Estimates, from a fitted model

ML-estimated band-gap energy [electron-volts]:
Ag2Sn0.44Si0.56S3 (Cc) | 1.99
Rb₀.₀₂Cs₁.₉₈LiYCl₆ | 7.49
Ge₀.₇₇Zn₁.₀₂Cu₂.₁Si₀.₁₅Sn₀.₀₅Se₄ | 1.42
Ba₃Gd₀.₉₈Pr₀.₀₂InS₆ | 2.93
BaGeCdSe₄ | 2.55
HfNb₄S₈ | 0.40
CsTb₂Tl₃Se₅ (Cmcm) | 1.61
Li₄Ag₉(SbS₃)₄ | 2.00
Ba₂LuSbO₆ | 4.32
Ba₁.₅Sr₀.₅NiWO₆ | 3.15
HoP₂InO₈ (I4₁/amd) | 5.78
Ag₂In₂SiSe₅.₅₂O₀.₄₈ | 1.72
CrGe0.99Si0.01Te3 | 0.37
NiS₃ | 1.00
Sr₂NiAg₂Se₂S₂ | 1.09
ZnAg₂Se₄Ge | 1.61
Ba₃Sn₀.₂₅Si₁.₇₅As₄ | 0.99
Ba2DySb0.95V0.05O6 | 3.79
NaLaAs₂S₆ | 2.27
YbSiBiO₅ | 3.67
Na₂VSbS₃ | 1.31
VS₃ | 0.92
SrCuOF | 2.87
Fe₀.₉₇Ga₁.₀₃O₃ | 2.28
BaTa₂P₂O₁₁ | 4.03
NiAg2GeS4 | 1.49
K₀.₁₆Li₁.₈₄TiTeO₆ | 3.57
Sr₁.₉Eu₀.₁InRuO₆ | 1.65
Ba₂SmInS₅ | 2.85
Y₀.₈₇Lu₀.₁₃VO₄ | 3.73
AgCaScCl₆ | 4.31
Ba₂V₂MgO₈ | 3.49